formula & space group & case & theory & remark & acceptor ionization energy (0/1−) [eV] \\
\hline
K2NaPaTe4 & P2/m & N on Te's site & ML-HSE & further charges may be stable & 0.4 \\